Calculated results with some random noise added

diamond cubic silicon, defect pair of a boron substitutional and a tin substitutional (B(Si)–Sn(Si))
functional: approximate HSE06
pair binding energy for Fermi energy at the conduction band edge (> 0 is attractive): 0.26 eV

MgO (space group Fm-3m), Na on Mg's site next to a vacancy of Mg
functional: approximate HSE06
(2−/3−) level relative to the valence band maximum: 2.28 eV

fluorite-type nickel disilicide, diffusion of the Re(Ni)-V(Ni) complex
functional: approximate r2SCAN
remark: The final single points moved r2SCAN's barrier by +0.30 eV, so it depends on the k-points, or on which electronic state a run finds; In r2SCAN the search met a form with two or more host atoms on other elements' sites, 2.6 eV under the path's top; The r2SCAN search in 96 sites also met a path whose top is at only about 2.8 eV
3D migration barrier: 4.63 eV

4H-silicon carbide, defect pair of a magnesium-for-silicon substitution and a nitrogen-for-carbon substitution (Mg(Si)–N(C))
functional: approximate HSE06
(0/−) level relative to the valence band maximum: 1.05 eV

HZO (HfZrO4) (space group Pc), defect pair of an aluminum-for-hafnium substitution and a nitrogen-for-oxygen substitution (Al(Hf)–N(O)), ordered alloy
functional: approximate HSE06
pair binding energy for (Al(Hf)–N(O))[+] from Al(Hf)[−] + N(O)[2+] (> 0 is attractive): 1.6 eV

monoclinic hafnia, migration of the arsenic interstitial, q = +3
functional: approximate r2SCAN
[1 0 1] migration barrier: 3.18 eV

hcp titanium, diffusion of the Ta(Ti)-V(Ti) complex
functional: approximate r2SCAN
3D migration barrier: 0.8 eV

zincblende SiGe, defect pair of a gallium-for-silicon substitution and a tin-for-germanium substitution (Ga(Si)–Sn(Ge)), ordered alloy
functional: approximate HSE06
remark: Sn_Ge(0) can rearrange into a lower defect
pair binding energy for neutral defects (> 0 is attractive): -0.18 eV

wurtzite AlN (space group P63mc), Be on Al's site next to Hf on Al's site
functional: approximate HSE06
remark: at or just beyond a band edge in HSE06
(−/2−) level relative to the valence band maximum: 5.76 eV

α-Al2O3 (space group R-3c), Ga on Al's site next to a vacancy of Al
functional: approximate HSE06
remark: Ga_Al–v_Al can rearrange into a lower defect; v_Al can rearrange into a lower defect
pair binding energy for (Ga(Al)–V(Al))[0] from Ga(Al)[0] + V(Al)[0] (> 0 is attractive): -0.23 eV

monoclinic gallium(III) oxide, defect pair of a carbon-for-oxygen substitution and a zinc-for-gallium substitution (C(O)–Zn(Ga))
functional: approximate HSE06
pair binding energy for (C(O)–Zn(Ga))[3+] from C(O)[4+] + Zn(Ga)[−] (> 0 is attractive): 2.52 eV

hexagonal gallium(III) nitride, defect pair of a germanium-for-gallium substitution and a nitrogen self-interstitial (Ge(Ga)–N(i))
functional: approximate HSE06
pair binding energy for neutral defects (> 0 is attractive): 1.9 eV